Crystal; Space group; Theory; Lowest plasmon [eV]
AlBeCu2S4; I-42m; ML-DFT (r2SCAN); 1.5
LaNi4P8Sr; C2/m; ML-DFT (r2SCAN); 17.5
HfN6Nb5; C2/m; ML-DFT (r2SCAN); 12.5
Gd3V2N6; I4/mmm; ML-DFT (r2SCAN); 5.3
MoRh2Ag4; Fd-3m; ML-DFT (r2SCAN); 9.5
Ca8In12Mg9Nb2Pd12; C2/m; ML-DFT (r2SCAN); 11.4
B4Hf4Tc; P6/mmm; ML-DFT (r2SCAN); 20.8
Ba2Co3Ga2; I41/acd; ML-DFT (r2SCAN); 10.4
CuDyGa; P-1; ML-DFT (r2SCAN); 13.8
In4Mg3Sn2; I4/mmm; ML-DFT (r2SCAN); 11.8
MgOScSn2; P3m1; ML-DFT (r2SCAN); 12.6
BaNi2In5; Immm; ML-DFT (r2SCAN); 11.3
AlCuMg; Imma; ML-DFT (r2SCAN); 14.5
AgGa5; Cmmm; ML-DFT (r2SCAN); 13.4
AgIr4La2Si3; P-4m2; ML-DFT (r2SCAN); 15.7
Ag2BaSm2; I213; ML-DFT (r2SCAN); 9.7
AlPd3Y; Cm; ML-DFT (r2SCAN); 11.5
LaSc4In5; P4/mmm; ML-DFT (r2SCAN); 12.4
AgO3Se2Si2Y8; C2/m; ML-DFT (r2SCAN); 14.2
AlBa2Ga3Ge4; P-4m2; ML-DFT (r2SCAN); 12.6
Sc2IrAl3; P63/mmc; ML-r2SCAN+rVV10; 17.0
Ga2MnRh; Cmcm; ML-DFT (r2SCAN); 16.5
Ag4AlCa2Zn3; P-4m2; ML-DFT (r2SCAN); 9.4
CaIrMg4; Pmma; ML-DFT (r2SCAN); 10.8